Estimates for ideal, clean interfaces

| Crystal | Functional | Remark | Result |
|---|---|---|---|
| C2/m Sb2AsS2(20-1) on Fm-3m SrO(100) | surrogate r²SCAN+rVV10 | - | work of separation per unit area 0.52 J/m² |
| P-3m1 Pr2O2S(0001) on I4/mcm TlInTe2(110) | surrogate r²SCAN+rVV10 | - | work of separation per unit area 0.5 J/m² |
| PdTe2(0001) (P-3m1) with a WC(10-10) (P-6m2) overlayer | surrogate r²SCAN+rVV10 | - | work of separation per unit area 1.4 J/m² |
| PrPt2(100) (Fd-3m) with a TiSb2(101) (I4/mcm) overlayer | surrogate r²SCAN+rVV10 | - | work of separation per unit area 2.61 J/m² |
| SnF4(001) (I4/mmm) with a PrPt2(100) (Fd-3m) overlayer | surrogate r²SCAN+rVV10 | this method failed a lab check: work of separation | work of separation per unit area 2.64 J/m² |
| WP2(010) (Cmc21) with a Pt2Si(101) (I4/mmm) overlayer | surrogate r²SCAN+rVV10 | - | work of separation per unit area 1.83 J/m² |
| NaNO3(0001) (R-3c) with a Pt2B(10-10) (P63/mmc) overlayer | surrogate r²SCAN+rVV10 | this method failed a lab check: work of separation | work of separation per unit area 0.53 J/m² |
| Hf2Si(101) (I4/mcm) with a Zr(10-10) (P63/mmc) overlayer | surrogate r²SCAN+rVV10 | - | work of separation per unit area 3.61 J/m² |
| InBr(010) (Cmcm) with a NbIr3(110) (Pm-3m) overlayer | surrogate r²SCAN+rVV10 | this method failed a lab check: work of separation | work of separation per unit area 1.84 J/m² |
| KYS2(0001) (R-3m) with a Nb(111) (Im-3m) overlayer | surrogate r²SCAN+rVV10 | this method failed a lab check: work of separation | work of separation per unit area 0.33 J/m² |
| Ni3Sn4(001) (C2/m) with a TaNi3(010) (Pmmn) overlayer | surrogate r²SCAN+rVV10 | - | work of separation per unit area 3.34 J/m² |
| Ti3AlN(110) (Pm-3m) with an YH2(110) (Fm-3m) overlayer | surrogate r²SCAN+rVV10 | - | work of separation per unit area 2.36 J/m² |
| V(110) (Im-3m) with an InBi(001) (P4/nmm) overlayer | surrogate r²SCAN+rVV10 | - | work of separation per unit area 1.96 J/m² |
| Bi(01-12) (R-3m) with a Hf2S(0001) (P63/mmc) overlayer | surrogate r²SCAN+rVV10 | - | work of separation per unit area 2.59 J/m² |
| Os(0001) deposited on RuB2(110) | surrogate r²SCAN+rVV10 | this method has passed no lab check, and failed one on pairs that react | interface separation energy 4.47 J/m² |
| C2/m Ni3Sn4(001) on P21/c TaON(111) | surrogate r²SCAN+rVV10 | this method failed a lab check: work of separation | work of separation per unit area 1.15 J/m² |